| crystal | space group | functional | predicted bandgap energy [eV] |
|---|---|---|---|
| InSrH4 | Pnma | ML-r²SCAN | 0.7 |